Machine-learning estimates for materials that may not exist (not first-principles results):

Compound & Symmetry & Theory & Remark & Result \\
\hline
amorphous arsenic-tellurium-sulfur (50 at.% As, 42 at.% Te and 8 at.% S) & - & ML-r2SCAN+D3 & a learned potential made the glass & energy of formation (E$_{form}$) 0.10 eV per atom \\
Fe$_{2}$Pd$_{6}$Re$_{6}$Sb$_{4}$Sr(10$\bar{1}$0) & P6$_{3}$/mmc, hexagonal & ML-r2SCAN & - & work function 4.12 eV \\
Cd$_{2}$O$_{4}$Zr & Pbam, orthorhombic & ML-r2SCAN & - & bulk modulus B$_{0}$ 152 GPa \\
Cu (111) on a SnO2-terminated BaSnO$_{3}$ (001) substrate & - & ML-r2SCAN+rVV10 with HSE06 band edges & - & n-type barrier height 0.03 eV \\
P63/mmc Tc(0001) on I41/amd HfSiO4(110) & - & ML-r2SCAN+rVV10 with HSE06 band edges & this method failed a lab check & n-type barrier height 2.43 eV \\
AgCuLa$_{4}$ & Cmmm, orthorhombic & ML-r2SCAN, quasi-harmonic to first order & - & mean linear thermal expansion coefficient at 300 K from r2SCAN 13.0 ppm/K \\
RhTe$_{2}$/Si (111) Schottky contact & - & ML-r2SCAN with HSE06 band edges & this method failed a lab check & n-type barrier height 0.52 eV \\
Au$_{3}$Ga$_{8}$Si$_{3}$ & Immm, orthorhombic & ML-r2SCAN & - & ΔH$_{f}$ 0.02 eV per atom \\